Approximate values: calculated results with some random noise added.

The approximate r²SCAN+rVV10 with HSE06 band edges prediction for the p-type Schottky barrier of pyrite-type PdAs2(110)/cubic ZrO2(110) (remark: this method failed a lab check: a barrier's change between two metals on one substrate) is 3.29 eV.
For the valence band offset Ev(4H-SiC) − Ev(P0.6Hf0.4O2.3) for an amorphous P0.6Hf0.4O2.3/4H-SiC stack (remark: a learned potential made the glass), the approximate r²SCAN with hybrid band edges value is about 2.7 eV.
The approximate DFT-HSE06 value of the metastable (+6/+5) charge transition level above the VBM for C substituting for O paired with F substituting for O (CO–FO) in polar orthorhombic HfO2 (Pca2_1, orthorhombic) (remark: the host may rearrange around C_O–F_O(+5); C_O–F_O(+5) may not be converged) is 1.40 eV.
Here the p-type Schottky barrier for TaB deposited on AlGaN2(10-10) (remark: this method failed its lab check) is given by approximate r²SCAN with HSE06 band edges as 2.08 eV.
When cubic CoSi2(110) with an orthorhombic HfSi2(021) overlayer is treated with approximate r²SCAN+rVV10, the ideal work of separation is 3.47 J m⁻².
Modelling Zn substituting for Ga paired with a Ga monovacancy (ZnGa–VGa) in monoclinic Ga2O3 (remark: Zn_Ga–v_Ga(+1) can rearrange into a lower defect; the host may rearrange around Zn_Ga–v_Ga(+1); Zn_Ga–v_Ga can rearrange into a lower defect) with approximate PBE0, one finds that the (+1/0) charge transition level above the VBM is about 2.37 eV.
In this work, the (+1/0) charge transition level above the VBM for Zn substituting for Al (ZnAl) in α-Al2O3 (R-3c, rhombohedral) at the approximate PBE0 level is 0.93 eV.
